Bi (0001)/YVO$_4$ (110) stack
functional: ML-r2SCAN+rVV10
remark: this method failed a lab check
work of separation: 0.27 J m⁻²

Sr (001)/ZnTiO$_3$ (0001) stack
functional: ML-r2SCAN+rVV10
remark: this method failed a lab check
work of separation: 2.06 J m⁻²